Predictions of a model fitted to DFT

We ran ML-r²SCAN+rVV10 on a-La–Y–O–N (32.1 at.% La, 13.1 at.% Y, 29.1 at.% O and 25.8 at.% N) (remark: a learned potential made the glass) and found that its formation energy per atom is -2.54 eV atom⁻¹.

We ran ML-r²SCAN+U and HSE06 on DyWO4 (space group No. 13) and found that its static εr is 17.0.

We ran ML-r²SCAN+rVV10 on monolayer HfSe2 on ZrSiS and found that its unrelaxed work of separation W_sep is 0.27 J m-2.

We ran ML-HSE06 on YGaO3 (space group No. 62) and found that its high-frequency dielectric constant ε∞ is 3.98.

We ran ML-r²SCAN+rVV10 on a Zn(0001)/V2C(110) stack (remark: this method failed a lab check) and found that its ideal work of separation (W_sep) is 3.11 J m-2.

We ran an ML model of a dielectric-dependent hybrid + SOC on the interface of Sr0.5Pb0.5Hf0.75Sn0.25O3 with PbHf0.25Sn0.75O3, pseudomorphic on BiSc0.25Lu0.75O3(001) (remark: this method failed a lab check) and found that its barrier height for electrons going from Sr0.5Pb0.5Hf0.75Sn0.25O3 to PbHf0.25Sn0.75O3 is -1.03 eV.

We ran ML-RPBE on the (20-21) surface of V2CoAl3 (space group P6/mmm) and found that its DFT (RPBE) adsorption energy for N* is -1.50 eV.

We ran ML-evGW0 on CuGaGeS4 (space group I-4) and found that its estimated band gap is 2.81 eV.

When amorphous Ge38S50Te12 is calculated with ML-r²SCAN with HSE06's shift (remark: a learned potential made the glass; this method failed a lab check), the estimated optical gap E_opt from Tauc extrapolation is 1.33 eV.

We ran ML-r²SCAN with HSE06 band edges on ScPd2Ga on Si(111) (remark: this method failed a lab check) and found that its electron barrier height is 0.40 eV.

When Li5CuO3 (space group No. 66) is calculated with ML-r²SCAN (remark: without LO-TO splitting), the top zone-centre optical mode is 702 cm-1.

When GaSb/In0.25Al0.25Ga0.5As on InAs(110) is calculated with ML-HSE06 + SOC (remark: this method failed a lab check), the barrier height for holes going from GaSb to In0.25Al0.25Ga0.5As is 0.55 eV.

When NaCrGaAsO8 (space group Pma2) is calculated with ML-r²SCAN, the conduction-band effective mass is 10.3 m0.

We ran ML-HSE06 on Ba3NiN4 (space group No. 62) and found that its estimated band gap is 1.10 eV.

When W2Ru3Al (space group P4/mmm) is calculated with ML-r²SCAN, the shear modulus μ is 134 GPa.

We ran ML-r²SCAN+rVV10 on YNi2O2(PO4) (space group No. 62) and found that its B0 is 151 GPa.

We ran ML-r²SCAN+rVV10 on amorphous La38Si36Hf26 oxide (remark: a learned potential made the glass) and found that its formation energy per atom is -3.51 eV atom⁻¹.

When Lu3S (space group Cmcm) is calculated with ML-r²SCAN, the bulk resistivity at room temperature is 83 micro-ohm cm.

When HfNb5N10 (111) (space group No. 38) is calculated with ML-r²SCAN, the E_surf is 1.07 J m-2.

We ran ML-r²SCANh on Na8CrSe7O28 (space group No. 156) (remark: without LO-TO splitting) and found that its top zone-centre optical mode is 1014 cm-1.

We ran ML-r²SCAN on Sr11In3Mg4 (space group Fm-3m) (remark: without LO-TO splitting) and found that its top zone-centre optical mode is 186 cm-1.

When V3In2Ga2Si2 (space group No. 70) is calculated with ML-r²SCAN, the shear modulus μ is 73 GPa.

When Zn5Ga11Co3Sn2 (space group No. 51) is calculated with ML-r²SCAN, the Drude plasma energy ħΩ_p is 3.58 eV.

We ran ML-r²SCAN on Mn2Co3 (110) (space group No. 139) and found that its energy of adsorption of H2O (r²SCAN meta-GGA) is -0.65 eV.